* YGeP2Pt7Au [I-43m]: ML-DFT-r2SCAN rms Fermi velocity ⟨v_F²⟩^(1/2) 4.62 ×10⁵ m/s
* ZnPt2MgBa [I-4m2]: ML-DFT-r2SCAN real part ε_1 of the complex permittivity for 633 nm light -1.7